Estimates, from a fitted model

Table. ML-estimated energy gap [eV].
Li2CdSiS3.84O0.16 is 3.65
Y0.9Hf0.1SbPt is 0.32
KBeVSiO6 is 3.09
KLaSiS4 is 3.86
PdS4I2 is 1.56
Ag4Sb2PbS6 is 1.57
K2Na2TiSe4 is 2.24
Cu0.42Bi1.84Ag0.16Se3 is 0.55